# Properties predicted by machine learning for possibly hypothetical materials (not calculations)

Within ML-HSE06, Cd2HfSn2O8 (C2/m) is found to have an estimated bandgap of 3.37 eV.